Machine-learning estimates, not calculations

crystal, symmetry, system, functional, remark, result
bixbyite In2O3, Ia-3, Mo on In's site next to Y on In's site, ML-estimated HSE06, shallow levels aren't counted, transition level above valence band (+3/+2) 1.63 eV
β-Si3N4, -, strontium on the silicon site beside a scandium atom occupying a silicon site, estimated HSE06, shallow levels aren't counted, -1/-2 charge-state transition energy above the VBM 2.19 eV